Machine-learning estimates, not calculations

At the estimated HSE06 level, Ti on Zr's site next to Ti on Zr's site in monoclinic ZrO2 shows a charge-neutral pair binding energy of 0.11 eV.
At the surrogate HSE06 level, one Hf atom in place of a host Ga atom next to Lu occupying one Ga site in β-Ga2O3 shows a binding energy (positive if they attract) (between neutral defects) of 0.07 eV.
According to surrogate HSE06, the nearest-neighbour configuration of Na substituting for Hf and the I_O substitutional defect in HfO2 (Pca21) has a pair binding energy for a Fermi level at mid-gap of 1.59 eV.
At the estimated DFT-r2SCAN level, vanadium diffusing interstitially in rutile titanium dioxide (q=+2) shows a migration barrier of 1.58 eV.
At the ML-predicted HSE06 level, a vacancy of O next to interstitial Li in alpha-quartz SiO2 (P3221) shows a complex binding energy for total charge +1 of -0.11 eV.
According to ML-estimated HSE06, the first-neighbour pair formed by a single Hf atom replacing Al and the In-on-Al substitution in wurtzite AlN (P63mc) has a binding energy of the complex formed via Hf_Al(-1) + In_Al(0) → Hf_Al–In_Al(-1) of 0.45 eV.
At the ML-estimated HSE06 level, the Bi_Si-Cr_i complex in Si-I (remark: shallow levels aren't counted) shows a +2/+1 charge-state transition energy above the VBM of 0.53 eV.
According to estimated DFT-HSE06, fluorine substituting for sulfur adjacent to the vanadium interstitial in 2H-moly disulfide (P6<sub>3</sub>/mmc) (remark: shallow levels aren't counted) has a (2+/+) CTL above the VBM of 0.4 eV.
At the ML-HSE06 level, a complex of Ag at an Al site and P replacing an O atom in α-Al2O3 shows a binding energy (positive if they attract) (Ag_Al(-2) + P_O(+1) → Ag_Al–P_O(-1)) of 1.79 eV.
At the surrogate HSE06 level, a nearest-neighbor pair of interstitial H and substitutional S on the O sublattice in bixbyite In2O3 (remark: shallow levels aren't counted) shows a thermodynamic +5/+3 level above the valence band of 0.53 eV.
According to ML-predicted HSE06, the Pt_Si-Se_Si pair in zinc-blende SiGe (F-43m) (an ordered alloy) has a binding energy in the neutral charge state of 0.93 eV.
According to ML-HSE06, a missing silicon atom beside arsenic in place of one nitrogen atom in beta-Si3N4 (P63/m) has an energy gain upon As_N(0) + v_Si(-3) → As_N–v_Si(-3) of 2.95 eV.
According to estimated HSE06, a nearest-neighbor pair of Zr on the Zn site and a Hf_In substitution in crystalline InGaZnO4, with Ga and Zn ordered in rows has a Fermi-level-dependent binding energy at the valence band's top of -0.32 eV.
At the surrogate HSE06 level, the 1NN complex of one C atom in place of a host La atom with I occupying one O site in hexagonal La2O3 shows a defect-pair binding energy for C_La(-5) + I_O(+1) → C_La–I_O(-4) of 2.99 eV.
According to estimated HSE06, a complex of B substituting for La and Hf at an Al site in rhombohedral LaAlO3 (remark: shallow levels aren't counted) has a transition level for +1/-1 relative to the VBM of 4.29 eV.
At the surrogate HSE06 level, the Ca_Ga substitutional defect adjacent to one Ni atom in an interstitial position in zinc-blende GaAs (F-43m) shows a binding energy with the Fermi level at the conduction band's bottom of 0.22 eV.
According to estimated HSE06, Li on Sn's site next to interstitial F in rutile SnO2 (remark: shallow levels aren't counted) has a ε(-2/-3) above the valence band maximum of 2.15 eV.
At the ML-HSE06 level, a La_B substitution beside Be substituting for B in cubic BN shows a binding energy associated with Be_B(-1) + La_B(0) → Be_B–La_B(-1) of -0.06 eV.
According to surrogate HSE06, In on Zr's site next to Sc on Zr's site in HfZrO4 (Pc) (an ordered alloy) has a binding energy (positive if they attract) (In_Zr(0) + Sc_Zr(0) → In_Zr–Sc_Zr(0)) of 0.83 eV.
According to ML-r2SCAN, S on interstitial sites in charge state 0 in SnO (P4/nmm) (tetragonal) has a migration energy of 0.83 eV.
At the ML-HSE06 level, interstitial Cu immediately neighbouring one Hf atom in place of a host Ca atom in alpha-CaF2 shows a reaction energy gain for Hf_Ca(0) + Cu_i(-1) → Hf_Ca–Cu_i(-1) of 0.9 eV.
According to ML-predicted HSE06, the K_Ga-Y_Ga complex in wurtzite GaN (P63mc) has a binding energy for K_Ga(-2) + Y_Ga(0) → K_Ga–Y_Ga(-2) of 0.04 eV.
According to surrogate HSE06, an interstitial Li atom with an extra Cu atom between lattice sites as its nearest neighbour in germanium (remark: shallow levels aren't counted) has a +2/0 thermodynamic level (from VBM) of 0.64 eV.
At the ML-estimated r2SCAN level, interstitial Ge atoms in the 0 charge state in WSe2 (bulk 2H) shows a long-range migration barrier of 1.03 eV.
At the ML-HSE06 level, Sc on Mg's site next to Te on O's site in MgO (Fm-3m) (remark: shallow levels aren't counted) shows a thermodynamic charge transition level (0/-1) from the valence band of 6.3 eV.
According to ML-HSE06, As on Zn's site next to Hf on Zn's site in zinc-blende ZnSe (remark: shallow levels aren't counted) has a transition level above valence band (+3/+2) of 0.92 eV.
According to ML-predicted r2SCAN, Co interstitial carrying total charge +3 in SiC (4H) has a migration enthalpy of 3.29 eV.
At the ML-predicted HSE06 level, a nearest-neighbor pair of Nb in place of one Al atom and N substituting for As in zinc-blende AlAs (F-43m) shows a complex binding energy, N_As(0) + Nb_Al(-1) → N_As–Nb_Al(-1) of 0.67 eV.
According to ML-estimated r2SCAN, the Sb interstitial [0] in zinc-blende BAs has a migration enthalpy of 1.36 eV.
According to ML-HSE06, Mo at a Ti site beside substitutional Ca on the Ti sublattice in tetragonal SrTiO3 has a defect-pair binding energy for Ca_Ti(-2) + Mo_Ti(+1) → Ca_Ti–Mo_Ti(-1) of 0.04 eV.